Learned estimates of DFT results.

TaS2(0001) (P63/mmc) on Er2O2Se(01-11) (P-3m1), fit 3 was studied in ML-r2SCAN+rVV10 with HSE06 band edges (remark: this method failed a lab check; 4f levels left out), where its electron barrier equals 2.9 eV.
Within ML-r2SCAN+rVV10 with HSE06 band edges, LaSe(100) (Fm-3m) on InP(110) (F-43m) (remark: this method failed a lab check) is found to have an electron barrier of 0.3 eV.
Rh(111) on PbWO4(001) (scheelite structure) was studied in ML-r2SCAN+rVV10 with HSE06 band edges, where its electron barrier equals 1.8 eV.
The (0001) surface of CdO3Ti (space group R-3) was studied in ML-r2SCAN, where its ionization potential equals 5.8 eV.
Ru(0001) on Li2O(111) was studied in ML-r2SCAN+rVV10 with HSE06 band edges, where its electron barrier equals 5.2 eV.
As8Cs8KYZr3 (space group C2) was studied in ML-r2SCAN, where its formation energy equals -0.9 eV/atom.
Within ML-r2SCAN+rVV10, AlIn4S6 (space group Cc) is found to have a shear modulus of 14 GPa.
A Be monovacancy (V_Be) in BeP2 (space group P43212) (under the most favorable growth conditions for the defect) was studied in ML-r2SCAN with HSE06 band edges (remark: further charges may be stable), where its formation energy with Fermi level in mid gap equals 2.3 eV.